Machine-learning estimates, not calculations

When Pm-3m YbIn(110) on C2/m Nb6C5(110) is calculated with surrogate r2SCAN+rVV10, the ideal work of separation (W_sep) is 2.53 J/m^2. When a RhSi (110)/CoSn (0001) stack is calculated with surrogate r2SCAN+rVV10, the ideal work of separation (W_sep) is 3.64 J/m^2. When a ScPt3 (111)/monoclinic MoO2 (010) stack is calculated with surrogate r2SCAN+rVV10, the ideal work of separation (W_sep) is 2.3 J/m^2. When a TaNi3 (001)/Ru2Si (001) stack is calculated with surrogate r2SCAN+rVV10, the ideal work of separation (W_sep) is 5.15 J/m^2. We ran surrogate r2SCAN+rVV10 on a BaNiO3 (10-10)/BaSb2O6 (11-20) stack and found that its ideal work of separation (W_sep) is 0.72 J/m^2. We ran surrogate r2SCAN+rVV10 on Fm-3m Ag(111) on Pm-3m LiTl(111) and found that its ideal work of separation (W_sep) is 1.45 J/m^2. We ran surrogate r2SCAN+rVV10 on a ZrRu (110)/Nb3S4 (10-10) stack and found that its ideal work of separation (W_sep) is 2.55 J/m^2. When an InGaO3 (0001)/AgAlTe2 (103) stack is calculated with surrogate r2SCAN+rVV10, the ideal work of separation (W_sep) is 1.31 J/m^2. We ran surrogate r2SCAN+rVV10 on a Cu3Al (021)/ThNi2 (10-11) stack and found that its ideal work of separation (W_sep) is 2.88 J/m^2. We ran surrogate r2SCAN+rVV10 on a Ni (110)/tetragonal ZrO2 (100) stack (remark: this method failed a lab check: work of separation) and found that its ideal work of separation (W_sep) is 1.66 J/m^2. When I4/mmm NbGa3(101) on R-3c Al2O3(01-12) is calculated with surrogate r2SCAN+rVV10 (remark: this method failed a lab check: work of separation), the ideal work of separation (W_sep) is 1.05 J/m^2. When a TiH2 (101)/PaIr3 (100) stack is calculated with surrogate r2SCAN+rVV10, the ideal work of separation (W_sep) is 3.49 J/m^2. When P21/m ZrTe3(001) on R-3 Pd20Te7(01-12) is calculated with surrogate r2SCAN+rVV10, the ideal work of separation (W_sep) is 0.95 J/m^2. We ran surrogate r2SCAN+rVV10 on a Zr (10-10)/trigonal SiO2 (10-10) stack (remark: this method failed a lab check: work of separation) and found that its ideal work of separation (W_sep) is 3.53 J/m^2. When a LuMg (100)/Ti (0001) stack is calculated with surrogate r2SCAN+rVV10, the ideal work of separation (W_sep) is 3.14 J/m^2. When a VTc (110)/LaGa2 (10-12) stack is calculated with surrogate r2SCAN+rVV10, the ideal work of separation (W_sep) is 3.2 J/m^2. When I4/mmm In(001) on P-31c Ti3O(10-10) is calculated with surrogate r2SCAN+rVV10, the ideal work of separation (W_sep) is 2.55 J/m^2. We ran surrogate r2SCAN+rVV10 on a PbF2 (111)/V2O5 (001) stack and found that its ideal work of separation (W_sep) is 0.25 J/m^2. When Sr (111) in contact with C (111) (diamond structure) is calculated with surrogate r2SCAN+rVV10 (remark: this method failed its lab check), the separation work is 1.36 J/m^2. We ran surrogate r2SCAN+rVV10 on a NdZn (100)/Ti5Al2C3 (0001) stack and found that its ideal work of separation (W_sep) is 3.22 J/m^2. We ran surrogate r2SCAN+rVV10 on a CuAl2 (110)/Sb (0001) stack and found that its ideal work of separation (W_sep) is 0.85 J/m^2. We ran surrogate r2SCAN+rVV10 on a LaRu2 (100)/PtIn2 (111) stack and found that its ideal work of separation (W_sep) is 2.41 J/m^2. We ran surrogate r2SCAN+rVV10 on Li(110) on YB6(111) (calcium hexaboride structure) (remark: this method has passed no lab check, and failed one on pairs that react) and found that its separation work is 1.45 J/m^2. When Pm-3m Ti3AlN(100) on P63/mmc Ru(10-10) is calculated with surrogate r2SCAN+rVV10, the ideal work of separation (W_sep) is 4.73 J/m^2. When a cubic HfO2 (111)/LaSeF (0001) stack is calculated with surrogate r2SCAN+rVV10, the ideal work of separation (W_sep) is 1.29 J/m^2. When a PrPt2 (110)/Bi2In4S9 (100) stack is calculated with surrogate r2SCAN+rVV10 (remark: this method failed a lab check: work of separation), the ideal work of separation (W_sep) is 1.45 J/m^2. We ran surrogate r2SCAN+rVV10 on a Bi4Si3O12 (110)/BeSe (110) stack and found that its ideal work of separation (W_sep) is 0.84 J/m^2. We ran surrogate r2SCAN+rVV10 on Ru (0001) in contact with B2O3 (01−11) (trigonal boria type) (remark: this method failed a lab check: a work of adhesion's change between two substrates) and found that its separation work is 0.55 J/m^2. When an YZn (100)/Tm (10-11) stack is calculated with surrogate r2SCAN+rVV10, the ideal work of separation (W_sep) is 2.59 J/m^2. We ran surrogate r2SCAN+rVV10 on a Zr (0001)/cubic TaN (100) stack and found that its ideal work of separation (W_sep) is 3.53 J/m^2. We ran surrogate r2SCAN+rVV10 on an Al (110)/tetragonal HfO2 (001) stack (remark: this method failed a lab check: work of separation) and found that its ideal work of separation (W_sep) is 1.23 J/m^2. We ran surrogate r2SCAN+rVV10 on Pt3Sn(111) on YTaO4(010) (M′-fergusonite structure) (remark: this method failed a lab check: a work of adhesion's change between two substrates) and found that its separation work is 0.66 J/m^2.